Surrogate-model predictions

[surrogate r2SCAN+rVV10] R-3m arsenic(0001)/Fm-3m dirhodium phosphide (111): ideal work of separation = 1.74 J/m2
[surrogate r2SCAN+rVV10] I-4 zinc indium telluride (100)/Fd-3m cobalt(II,III) oxide (100): ideal work of separation = 1.31 J/m2
[surrogate r2SCAN+rVV10] Pm-3m BaMoO3(111)/Im-3m lithium(111): ideal work of separation = 1.71 J/m2
[surrogate r2SCAN+rVV10] I4_1/a calcium molybdate (001)/Pna2_1 cadmium diphosphide (010): ideal work of separation = 0.43 J/m2
[surrogate r2SCAN+rVV10] Pm-3m barium zirconate (110)/P2/c indium tantalate (110): ideal work of separation = 1.94 J/m2
[surrogate r2SCAN+rVV10] Fm-3m aluminum(100)/Immm K2PtS2(011) (remark: this method failed a lab check: work of separation): ideal work of separation = 0.41 J/m2
[surrogate r2SCAN+rVV10] Cmcm CaAg(001)/P6_222 niobium digermanide (10-10): ideal work of separation = 1.85 J/m2
[surrogate r2SCAN+rVV10] P-3m1 nickel ditelluride (0001)/Pm-3m TmAu(111): ideal work of separation = 1.96 J/m2